Machine-learning estimates, not calculations

When P6/mmm BaAg5(11-21) on P4/nmm InBi(102) is calculated with ML-predicted r2SCAN+rVV10, the work of separation W_sep is 1.1 J/m2. When Na (110) on a rock salt-structured HfC (110) substrate is calculated with ML-predicted r2SCAN+rVV10 (remark: this method has passed no lab check, and failed one on pairs that react), the work of separation W_sep is 1.6 J/m2. When Zr₂Ni (110) [I4/mcm]/YRh₂ (111) [Fd3̄m] is calculated with ML-predicted r2SCAN+rVV10, the work of separation W_sep is 4.6 J/m2. We ran ML-predicted r2SCAN+rVV10 on YGe₃ (010) [Cmcm]/TiRe (100) [Pm3̄m] and found that its work of separation W_sep is 4.5 J/m2. We ran ML-predicted r2SCAN+rVV10 on Ti₂InN (101̄0) [P6₃/mmc]/Ti₂O (101̄0) [P3̄m1] and found that its work of separation W_sep is 3.5 J/m2. We ran ML-predicted r2SCAN+rVV10 on AlP (100) [F4̄3m]/Sb₂S₃ (101) [Pnma] and found that its work of separation W_sep is 0.9 J/m2. We ran ML-predicted r2SCAN+rVV10 on Ag₃Sn (001) [Pmmn]/CaAg (111) [Cmcm] and found that its work of separation W_sep is 1.7 J/m2. We ran ML-predicted r2SCAN+rVV10 on Pm-3m TaIr3(110) on Pm-3n V3Sb(110) and found that its work of separation W_sep is 6.8 J/m2. We ran ML-predicted r2SCAN+rVV10 on Au (111) on an antifluorite-structured Li₂O (110) substrate (remark: this method failed a lab check: a work of adhesion's change between two substrates) and found that its work of separation W_sep is 0.9 J/m2. When Pd (001) on a thortveitite-structured Sc₂Si₂O₇ (110) substrate is calculated with ML-predicted r2SCAN+rVV10 (remark: this method failed a lab check: a work of adhesion's change between two substrates), the work of separation W_sep is 1 J/m2. When MnPd (110) [P4/mmm]/CaAgAs (101̄0) [P6̄2m] is calculated with ML-predicted r2SCAN+rVV10 (remark: this method failed a lab check: work of separation), the work of separation W_sep is 2.2 J/m2. We ran ML-predicted r2SCAN+rVV10 on RbLaO₂ (0001) [R3̄m]/RbLuSe₂ (0001) [R3̄m] and found that its work of separation W_sep is 0.1 J/m2. We ran ML-predicted r2SCAN+rVV10 on Fd-3m ScNi2(111) on Fm-3m Rh(111) and found that its work of separation W_sep is 4.8 J/m2. We ran ML-predicted r2SCAN+rVV10 on R-3m PdCoO2(0001) on R3c BiAlO3(11-20) (remark: this method failed a lab check: work of separation) and found that its work of separation W_sep is 2.6 J/m2. When Pd₄S (100) [P4̄2₁c]/CuBS₂ (103) [I4̄2d] is calculated with ML-predicted r2SCAN+rVV10 (remark: this method failed a lab check: work of separation), the work of separation W_sep is 1.7 J/m2. We ran ML-predicted r2SCAN+rVV10 on YPd₃ (100) [Pm3̄m]/CoB (210) [Pnma] and found that its work of separation W_sep is 3.8 J/m2. When YPd₃ (100) [Pm3̄m]/MgTa₂O₆ (100) [P4₂/mnm] is calculated with ML-predicted r2SCAN+rVV10 (remark: this method failed a lab check: work of separation), the work of separation W_sep is 1.4 J/m2. We ran ML-predicted r2SCAN+rVV10 on CuAl₂ (110) [I4/mcm]/Cu (111) [Fm3̄m] and found that its work of separation W_sep is 2.9 J/m2. When Ca₂Sn (001) [Pnma]/BaCu₄S₃ (010) [Cmcm] is calculated with ML-predicted r2SCAN+rVV10, the work of separation W_sep is 1 J/m2. We ran ML-predicted r2SCAN+rVV10 on Pm-3n V3Sn(111) on P42/mmc PtS(100) (remark: this method failed a lab check: work of separation) and found that its work of separation W_sep is 3.8 J/m2. When Pb(001) on CaZrO3(001) (orthorhombic perovskite structure) is calculated with ML-predicted r2SCAN+rVV10 (remark: this method failed a lab check: a work of adhesion's change between two substrates), the work of separation W_sep is 0.4 J/m2. We ran ML-predicted r2SCAN+rVV10 on CoSn (0001) [P6/mmm]/Cu₃Al (100) [Pmmn] and found that its work of separation W_sep is 3.8 J/m2. When ScB₁₂ (110) [Fm3̄m]/RbSmO₂ (101̄4) [R3̄m] is calculated with ML-predicted r2SCAN+rVV10 (remark: this method failed a lab check: work of separation), the work of separation W_sep is 1.6 J/m2. We ran ML-predicted r2SCAN+rVV10 on Immm V3B4(001) on P4/nmm CuMnAs(100) and found that its work of separation W_sep is 3.5 J/m2.